formula  symmetry  method  reflectivity at the bottom of the spectral dip [%]
Ga₂InZn₆Nb₃  P4/nmm, tetragonal  ML-r2SCAN  43.8
Au₆Ag₆Ca  Immm, orthorhombic  ML-r2SCAN  45.2
V₂HfC₃  P3̄m1, trigonal  ML-r2SCAN  42.3
Zr3Mn18Cu3Ge19  Cmmm  ML-r2SCAN  47.1
Pt₆TiZr₅  C2/m, monoclinic  ML-r2SCAN  40.5
InZn₂Zr  P4/mmm, tetragonal  ML-r2SCAN  43.7
Al₆Hf₂Sc  P6/mmm, hexagonal  ML-r2SCAN  48.0
VMnB  Pnma, orthorhombic  ML-r2SCAN  52.7
Pd₃Ni₆Cu₃InSc₁₂Mg₂  I4/mmm, tetragonal  ML-r2SCAN  37.9
Pd₆AlYLa₇  P4mm, tetragonal  ML-r2SCAN  42.4
GaAlBa₂  Amm2, orthorhombic  ML-r2SCAN  40.3
Fe₂Zr₂Sr  I4/mmm, tetragonal  ML-r2SCAN  47.1
Ba6Ag2Au  P-31m  ML-r2SCAN+rVV10  32.2
BiSc5Te4  Immm  ML-r2SCAN+rVV10  23.9
CaRhNiGe2  I-4m2  ML-r2SCAN  38.7
Sn₃AuCa₃Ge₂  P6̄2m, hexagonal  ML-r2SCAN  52.2
SnAu₄Sr₂Sb₃  P4̄m2, tetragonal  ML-r2SCAN+rVV10  45.3
CaRhAs2  R-3m  ML-r2SCAN  38.3
LiTi₂MoC  P4/mmm, tetragonal  ML-r2SCAN  46.3
Zn₄LaCa₃  P4/mmm, tetragonal  ML-r2SCAN  55.8
SrNiIn2  Cmcm  ML-r2SCAN  46.0
Ca2Co4Sb3As  P-4m2  ML-r2SCAN  33.0
titanium(IV) carbide  Cmcm, orthorhombic  ML-r2SCAN  43.3
Li2Ce3Sc3S8  P-1  ML-r2SCAN  10.3